These calculated values have been blurred a little, so none is exact

formula  symmetry  system  theory  remark  result
4H-SiC  P63mc  Be on Si's site next to S on C's site  approximate HSE06 hybrid DFT  -  binding energy Eb (energy released on pairing) for Be_Si′ + S_C^•• -> (Be_Si-S_C)^• 1.88 eV
Al1 N1  -  Mg–vacancy defect pair (MgAl–VAl)  approximate HSE06 hybrid DFT  Mg_Al–v_Al can rearrange into a lower defect; v_Al can rearrange into a lower defect  binding energy Eb (energy released on pairing) for Mg_Al′ + V_Al′ -> (Mg_Al-V_Al)′′ -0.65 eV
baddeleyite-type HfO2  -  Lu–Cu defect pair (Lu_Hf–Cu_i)  approximate HSE06 hybrid DFT  -  binding energy Eb (energy released on pairing) for Lu_Hf′ + Cu_i^•• -> (Lu_Hf-Cu_i)^• 0.62 eV
alpha-Al2O3  -  Hf–vacancy defect pair (HfAl–VAl)  approximate HSE06 hybrid DFT  v_Al can rearrange into a lower defect  binding energy Eb (energy released on pairing) for Hf_Al^• + V_Al′ -> (Hf_Al-V_Al)^× 1.15 eV
Ga1 N1  -  Al–Al defect pair (AlGa–AlGa)  approximate HSE06 hybrid DFT  -  binding energy Eb (energy released on pairing) for neutral defects 0 eV
diamond (C)  -  Ge–Mg defect pair (GeC–MgC)  approximate HSE06 hybrid DFT  -  binding energy Eb (energy released on pairing) for Ge_C^× + Mg_C^× -> (Ge_C-Mg_C)^× 2.3 eV
low quartz (SiO2)  -  Ga–P defect pair (GaSi–PSi)  approximate HSE06 hybrid DFT  -  binding energy Eb (energy released on pairing) for EF at the VBM 0.73 eV
β-Ga2O3  -  Be–Ca defect pair (BeGa–CaGa)  approximate HSE06 hybrid DFT  the host may rearrange around Be_Ga–Ca_Ga(+1)  binding energy Eb (energy released on pairing) for Be_Ga^• + Ca_Ga^× -> (Be_Ga-Ca_Ga)^• 1.12 eV
B1 N1  #216  O–S defect pair (ON–SN)  approximate HSE06 hybrid DFT  -  binding energy Eb (energy released on pairing) for O_N′ + S_N^• -> (O_N-S_N)^× 1.53 eV
baddeleyite (ZrO2)  -  F–Nb defect pair (FO–NbZr)  approximate HSE06 hybrid DFT  -  binding energy Eb (energy released on pairing) for F_O^• + Nb_Zr^× -> (F_O-Nb_Zr)^• -0.24 eV
alpha-quartz GeO2  -  Al–Si defect pair (AlGe–SiGe)  approximate HSE06 hybrid DFT  -  binding energy Eb (energy released on pairing) for Al_Ge^× + Si_Ge^× -> (Al_Ge-Si_Ge)^× 0.13 eV
Ga1 In1 O4 Zn1  #10  Sn–vacancy defect pair (SnGa–VZn), ordered mixed crystal  approximate HSE06 hybrid DFT  -  binding energy Eb (energy released on pairing) for Sn_Ga^• + V_Zn′′ -> (Sn_Ga-V_Zn)′ 0.57 eV